Estimated by a model fitted to DFT

surrogate r²SCAN+rVV10 gives MnBi(10-10) grown on Ir3Ge7(110) an interfacial work of separation of 1.86 J/m2.
surrogate r²SCAN+rVV10 predicts that LaN(100) grown on BaZrO3(110) has an interfacial work of separation of 0.72 J/m2.
surrogate r²SCAN+rVV10 gives Ti5Si4(100) grown on WC(10-10) an interfacial work of separation of 4.27 J/m2.
surrogate r²SCAN+rVV10 gives NiWO4(120) grown on Rh2O3(100) an interfacial work of separation of 1.94 J/m2.